Estimates, from a fitted model

# ML-estimated lattice constant a [Å]; ML-estimated average atomic volume [Å³]; ML-estimated modulus of elasticity [GPa]; ML-estimated incompressibility [GPa]
LiCa$_2$V$_3$O$_8$ [Fd$\bar{3}$m]: 9.75 10.9 170 140
LiWS$_3$ [R3c]: 6.033 18.3 65 53
Ba$_{1.3}$Ca$_{0.7}$C$_2$O$_6$ [R$\bar{3}$m]: 6.70 13.7 68 57
KIn$_2$Te$_3$I [F$\bar{4}$3m]: 9.57 38 21 15
CoGaPt2 [Pm-3m]: 3.930 13.8 200 220
LiYb$_2$HC$_3$ [P4/mbm]: 6.42 12.4 90 75
TaCoP [P63/mmc]: 5.041 12.6 320 230
layered perovskite F$_4$NiRb$_2$: 4.263 16.5 62 45
HfCo2O [Fm-3m]: 5.447 11.7 240 220
ZrSnAu$_2$ [Fm$\bar{3}$m]: 6.60 19.0 75 130
Ca$_4$MnTi$_3$O$_{12}$ [P4/m]: 5.594 11.0 240 170
Ge0.74V0.168Sn0.042O2 [P42/mnm]: 4.458 9.7 300 210
Ag2DyGe2 [I4/mmm]: 4.197 19.3 110 90
BaCe0.01Hg1.99 [P6/mmm]: 5.569 31 35 30
KNb$_2$O$_4$ [Fd$\bar{3}$m]: 8.58 13.7 170 140
AsTi3 [Pm-3n]: 6.038 16.0 170 130